These calculated values have been blurred a little, so none is exact

approximate HSE06 gives Ti_Hf-Si_Hf in HfO2 (hafnia) (No. 29) an E(-2/-3) - E_VBM of 5.08 eV.